Surrogate-model predictions

1. MoS2, Ta in interstitial configuration [+3], bulk 2H: estimated HSE06 energy barrier for diffusion (excluding formation) 1.51 eV